# ML estimates for real and hypothetical materials

When S₂O₃ (C2/c) is calculated with ML-r2SCAN+U (remark: without LO-TO splitting), the maximum zone-center phonon frequency (no LO-TO splitting) is 1151 cm-1.